Estimated by a model fitted to DFT

ML-predicted r²SCAN+rVV10 run on Fm-3m Co2MnGa(110) on Fm-3m NaBr(110) (remark: this method failed a lab check: work of separation) finished: work of separation = 0.74 J/m2
ML-predicted r²SCAN+rVV10 run on MgGeN₂(010)/Gd₃NbO₇(010) interface finished: work of separation = 1.26 J/m2
ML-predicted r²SCAN+rVV10 run on Cu₆Sn₅(110)/NbP(001) interface finished: work of separation = 3.27 J/m2
ML-predicted r²SCAN+rVV10 run on Ru(101̄1)/Rh(111) interface finished: work of separation = 5.52 J/m2
ML-predicted r²SCAN+rVV10 run on Mo₃Ge(100)/Ti₃Se₄(112̄0) interface finished: work of separation = 1.81 J/m2
ML-predicted r²SCAN+rVV10 run on P21/m ZrTe3(001) on P4/mmm MnPt(001) finished: work of separation = 1.9 J/m2
ML-predicted r²SCAN+rVV10 run on Cu(001)/wurtzite-type GaN(112̄0) stack (remark: this method failed its lab check) finished: work of separation = 1.87 J/m2
ML-predicted r²SCAN+rVV10 run on Ti₂N(110)/AgBr(111) interface (remark: this method failed a lab check: work of separation) finished: work of separation = 2.82 J/m2
ML-predicted r²SCAN+rVV10 run on Pm-3m ThTe(110) on R-3m KNdS2(10-11) (remark: this method failed a lab check: work of separation) finished: work of separation = 0.74 J/m2
ML-predicted r²SCAN+rVV10 run on WC(101̄0)/Ba₂MgWO₆(110) interface (remark: this method failed a lab check: work of separation) finished: work of separation = 1.57 J/m2
ML-predicted r²SCAN+rVV10 run on Fd-3m Lu2Ti2O7(100) on Fd-3m ZnAl2S4(100) finished: work of separation = 1.51 J/m2
ML-predicted r²SCAN+rVV10 run on AlN(101̄0)/PbBr₂(001) interface finished: work of separation = 0.65 J/m2
ML-predicted r²SCAN+rVV10 run on F-43m BP(110) on Pnma YScO3(100) finished: work of separation = 1.46 J/m2
ML-predicted r²SCAN+rVV10 run on Ti₅Si₄(100)/InS(010) interface (remark: this method failed a lab check: work of separation) finished: work of separation = 2.54 J/m2
ML-predicted r²SCAN+rVV10 run on P-6m2 GaSe(0001) on R-3m KLaO2(0001) finished: work of separation = 0.2 J/m2
ML-predicted r²SCAN+rVV10 run on WB₂(0001)/Sb₂S₃(100) interface (remark: this method failed a lab check: work of separation) finished: work of separation = 2.76 J/m2